Output of a DFT surrogate for known or invented materials:

When BaRaGe (Pnma) is calculated with ML-hybrid DFT (HSE06), the estimated smallest direct gap including spin–orbit coupling (SOC) is 0.20 eV. When titanium oxysulfate (P212121) is calculated with ML-GW (G0W0 from r2SCAN), the estimated smallest direct gap including spin–orbit coupling (SOC) is 4.81 eV.